tetragonal SnMg4Ge in P4/mmm, #123; ML-HSE06; estimated lowest direct bandgap including spin-orbit interaction 0.41 eV